Estimated by a model fitted to DFT

Rh(100) on TbMg(111) by ML-r²SCAN+rVV10 -> work of separation 4.3 J/m²
P63/mmc Lu(0001) on Fm-3m K2S(111) by ML-r²SCAN+rVV10 (remark: this method failed a lab check: work of separation) -> work of separation 0.5 J/m²
Fe<sub>3</sub>Al(100) on NiB(010) by ML-r²SCAN+rVV10 -> work of separation 4.4 J/m²
Sn(100) on monoclinic ZrO<sub>2</sub>(11-1) by ML-r²SCAN+rVV10 (remark: this method failed a lab check: work of separation) -> work of separation 0.5 J/m²
V<sub>3</sub>S(101) on NdZn(111) by ML-r²SCAN+rVV10 -> work of separation 2.8 J/m²
K<sub>2</sub>S<sub>3</sub>(100) on ScNbO<sub>4</sub>(110) by ML-r²SCAN+rVV10 -> work of separation 0.6 J/m²
Im-3m V(110) on Pm-3m AuZn(100) by ML-r²SCAN+rVV10 -> work of separation 3.6 J/m²
V(110) on K<sub>2</sub>Se<sub>3</sub>(010) by ML-r²SCAN+rVV10 (remark: this method failed a lab check: work of separation) -> work of separation 3.2 J/m²
ZrMo<sub>2</sub>O<sub>8</sub>(20-1) on Si(111) by ML-r²SCAN+rVV10 -> work of separation 2.3 J/m²
As<sub>2</sub>Te<sub>3</sub>(001) on CaCrO<sub>4</sub>(100) by ML-r²SCAN+rVV10 -> work of separation 0.3 J/m²
Cmcm InI(010) on Pnnm CaCl2(100) by ML-r²SCAN+rVV10 -> work of separation 0.2 J/m²
LaZn<sub>5</sub>(0001) on TmIn<sub>3</sub>(100) by ML-r²SCAN+rVV10 -> work of separation 2.1 J/m²
Rh(111) on top of rock salt-structured HfC(001) by ML-r²SCAN+rVV10 (remark: this method has passed no lab check, and failed one on pairs that react) -> work of separation 3.8 J/m²
Nb<sub>3</sub>Si(100) on SrO(100) by ML-r²SCAN+rVV10 (remark: this method failed a lab check: work of separation) -> work of separation 1.7 J/m²
TiSi(001) on TmIn<sub>3</sub>(111) by ML-r²SCAN+rVV10 -> work of separation 2 J/m²
Bi<sub>3</sub>Se<sub>4</sub>(0001) on Au<sub>2</sub>O<sub>3</sub>(110) by ML-r²SCAN+rVV10 (remark: this method failed a lab check: work of separation) -> work of separation 1.6 J/m²
Nb<sub>3</sub>Te(111) on ZnSb(001) by ML-r²SCAN+rVV10 (remark: this method failed a lab check: work of separation) -> work of separation 2.4 J/m²
TmTl(111) on Ta<sub>2</sub>Te<sub>3</sub>(20-1) by ML-r²SCAN+rVV10 -> work of separation 1.4 J/m²
LaRu<sub>2</sub>(111) on ErMg(111) by ML-r²SCAN+rVV10 -> work of separation 3 J/m²
YPt<sub>2</sub>(111) on Nb(100) by ML-r²SCAN+rVV10 -> work of separation 4.1 J/m²
ZrH<sub>2</sub>(101) on Fe(100) by ML-r²SCAN+rVV10 -> work of separation 3.5 J/m²
rhombohedral MoS<sub>2</sub>(0001) on AlN(11-20) by ML-r²SCAN+rVV10 -> work of separation 0.4 J/m²
SrPd<sub>5</sub>(10-10) on TaB(010) by ML-r²SCAN+rVV10 -> work of separation 5 J/m²
MgPd(110) on GeS(100) by ML-r²SCAN+rVV10 (remark: this method failed a lab check: work of separation) -> work of separation 1.3 J/m²